ML estimates for known or invented materials:

- CuGaW2O8 (space group C2/c, no. 15): ML-DFT-r2SCAN estimated band gap 0.81 eV
- GeAs4Te7 (space group P-3m1, no. 164), Sb-for-Te substitution (Sb_Te): an ML model of the study of a defect (r2SCAN+rVV10, against HSE06's band edges) (remark: further charges may be stable) defect's formation energy in mid-gap, under the growth that favours it 0.19 eV
- cubic ZrN(100) on top of cubic SiGe(110): ML-r2SCAN+rVV10 with HSE06 band edges (remark: this method failed a lab check) electron barrier 1.15 eV
- bilayer Cd2WS4: ML-r2SCAN+rVV10 (remark: this method failed a lab check) work of separation 0.346 J/m²